Surrogate-model predictions

[ML-predicted r2SCAN+rVV10] Ti₃AlC(100) [Pm-3m]/ScAl₃(110) [Pm-3m] interface: interfacial work of separation = 3 J/m^2
[ML-predicted r2SCAN+rVV10] P63/mmc Zn(0001) on P63/m Ti3Se4(10-10): interfacial work of separation = 1.1 J/m^2
[ML-predicted r2SCAN+rVV10] NdMg₂(111) [Fd-3m]/CuAlTe₂(103) [I-42d] interface (remark: this method failed a lab check: work of separation): interfacial work of separation = 1.8 J/m^2
[ML-predicted r2SCAN+rVV10] TiSb₂(110) [I4/mcm]/PdSb₂(100) [Pa-3] interface: interfacial work of separation = 1.4 J/m^2
[ML-predicted r2SCAN+rVV10] P21212 Pd7Se4(010) on Pnma GeS(001) (remark: this method failed a lab check: work of separation): interfacial work of separation = 1.1 J/m^2
[ML-predicted r2SCAN+rVV10] AlTi₄N₃(0001) [P6₃/mmc]/B₆O(10-11) [R-3m] interface (remark: this method failed a lab check: work of separation): interfacial work of separation = 5.3 J/m^2
[ML-predicted r2SCAN+rVV10] NaInS₂(10-14) [R-3m]/ScAuSn(110) [F-43m] interface: interfacial work of separation = 1 J/m^2
[ML-predicted r2SCAN+rVV10] TaTe₂(20-1) [C2/m]/LaMg(111) [Pm-3m] interface: interfacial work of separation = 1.6 J/m^2
[ML-predicted r2SCAN+rVV10] SrMg(100) [Pm-3m]/CaSnO₃(10-14) [R-3] interface (remark: this method failed a lab check: work of separation): interfacial work of separation = 2.1 J/m^2
[ML-predicted r2SCAN+rVV10] Au(100) [Fm-3m]/TiW(110) [Fd-3m] [bcc (110)] interface: interfacial work of separation = 4.1 J/m^2
[ML-predicted r2SCAN+rVV10] Ag₃Sn(100) [Pmmn]/Ag(111) [Fm-3m] interface: interfacial work of separation = 2 J/m^2
[ML-predicted r2SCAN+rVV10] TmMg(100) [Pm-3m]/LaBO₃(101) [Pnma] interface (remark: this method failed a lab check: work of separation): interfacial work of separation = 1.6 J/m^2
[ML-predicted r2SCAN+rVV10] Sc₂Se₃(001) [Fddd]/CdZnTe₂(100) [P-4m2] [zincblende (110)] interface: interfacial work of separation = 0.4 J/m^2
[ML-predicted r2SCAN+rVV10] HfN(100) [Fm-3m]/LiCl(100) [Fm-3m] interface (remark: this method failed a lab check: work of separation): interfacial work of separation = 0.6 J/m^2
[ML-predicted r2SCAN+rVV10] NbB₂(0001) [P6/mmm]/Cu(100) [Fm-3m] interface: interfacial work of separation = 4.2 J/m^2
[ML-predicted r2SCAN+rVV10] ScGe₂(010) [Cmcm]/NdCd(111) [Pm-3m] interface: interfacial work of separation = 2.4 J/m^2
[ML-predicted r2SCAN+rVV10] Fm-3m Pb(111) on Fm-3m Pt(111): interfacial work of separation = 2.9 J/m^2
[ML-predicted r2SCAN+rVV10] LaGaO₃(100) [Pnma]/Sb₂S₃(100) [Pnma] interface: interfacial work of separation = 0.4 J/m^2
[ML-predicted r2SCAN+rVV10] CuInSe₂(110) [I-42d]/AgInS₂(110) [I-42d] interface: interfacial work of separation = 1.1 J/m^2
[ML-predicted r2SCAN+rVV10] CaWO₄(001) [I4₁/a]/NaCl(110) [Fm-3m] interface: interfacial work of separation = 0.3 J/m^2
[ML-predicted r2SCAN+rVV10] P63/mmc Ti(0001) on P63/mmc CaIn2P2(10-10) (remark: this method failed a lab check: work of separation): interfacial work of separation = 2.2 J/m^2
[ML-predicted r2SCAN+rVV10] Ti(10-10) [P6₃/mmc]/Pd(100) [Fm-3m] interface: interfacial work of separation = 5.5 J/m^2
[ML-predicted r2SCAN+rVV10] Pt₂B(10-10) [P6₃/mmc]/CoB(210) [Pnma] interface: interfacial work of separation = 3.4 J/m^2
[ML-predicted r2SCAN+rVV10] Nb₃Al₂C(110) [P4₁32]/SrZrO₃(110) [Pm-3m] interface (remark: this method failed a lab check: work of separation): interfacial work of separation = 2 J/m^2
[ML-predicted r2SCAN+rVV10] NbPd₃(001) [I4/mmm]/K₂Se₃(010) [Cmc2₁] interface (remark: this method failed a lab check: work of separation): interfacial work of separation = 2.8 J/m^2
[ML-predicted r2SCAN+rVV10] PdAs₂(100) [Pa-3]/SrF₂(110) [Fm-3m] interface (remark: this method failed a lab check: work of separation): interfacial work of separation = 0.4 J/m^2
[ML-predicted r2SCAN+rVV10] VIr₃(110) [Pm-3m]/RuGe(110) [P2₁3] interface (remark: this method failed a lab check: work of separation): interfacial work of separation = 4.4 J/m^2
[ML-predicted r2SCAN+rVV10] HoTl(111) [Pm-3m]/FeSn(0001) [P6/mmm] interface: interfacial work of separation = 2.9 J/m^2
[ML-predicted r2SCAN+rVV10] YGe(001) [Cmcm]/TbAs(100) [Fm-3m] interface: interfacial work of separation = 1.3 J/m^2
[ML-predicted r2SCAN+rVV10] Ru(0001) bonded to SnO₂(101) (rutile type) (remark: this method failed a lab check: a work of adhesion's change between two substrates): interfacial work of separation = 2.5 J/m^2
[ML-predicted r2SCAN+rVV10] MnF₂(100) [P4₂/mnm]/SrCaSn(100) [Pnma] interface: interfacial work of separation = 1.5 J/m^2
[ML-predicted r2SCAN+rVV10] Mo₃Ge(100) [Pm-3n]/Ti₆O(10-10) [P-31c] interface: interfacial work of separation = 4.8 J/m^2